Machine-learning estimates (not simulated directly)

formula & space group & system & functional & remark & result \\
\hline
amorphous TaYO₄/Si insulator-semiconductor interface & - & - & ML-r2SCAN with hybrid band edges & a learned potential made the glass; this method failed a lab check & conduction-edge offset (barrier for electrons) 1.15 eV \\
Y₂Au/6H-SiC (0001) interface & - & - & ML-DFT (r2SCAN) & - & interfacial energy 1.28 J/m² \\
Fd3̄m C (110) contacted by Fm3̄m Al (100), lattice match 4 & - & - & ML-r2SCAN+rVV10 with HSE06 band edges & this method failed a lab check & Schottky barrier to the conduction band 4.31 eV \\
Rb₂WO₂S₂ & C2/c & T/K = 300 & ML-r2SCAN+rVV10 & - & κ_lat without phonon-isotope scattering 0.89 W m⁻¹ K⁻¹ \\
Ti & P6/mmm & Co in dilute solid solution & ML-DFT (r2SCAN) & - & impurity solution energy relative to its pure element 0.57 eV \\
CuScMo₂O₈(110) surface & C2/c & - & ML-DFT (r2SCAN) & - & surface energy σ 0.62 J/m² \\
Sc₂S₃ & P31m & - & ML-r2SCAN+rVV10 & - & average lattice thermal conductivity κL at room temperature without isotope scattering (Boltzmann transport equation, r2SCAN) 5.8 W m⁻¹ K⁻¹ \\
Mg₂AlSbAsPd(001) surface & P4/nmm & - & ML-DFT (r2SCAN) & - & surface energy σ 0.52 J/m² \\
Ru & P6₃/mmc & Pd in dilute solid solution & ML-DFT (r2SCAN) & - & impurity solution energy relative to its pure element 0.72 eV \\
C₆H₃OP & Pnma & - & ML-hybrid DFT (HSE06) & - & predicted band gap 4.51 eV \\
Cu3Au(111) on SrMoO4(112) (scheelite structure) & - & - & ML-r2SCAN+rVV10 with HSE06 band edges & - & Schottky barrier to the conduction band 1.23 eV \\
Sc₂Hf & C2/m & - & ML-DFT (r2SCAN) & - & shear modulus G 45.3 GPa \\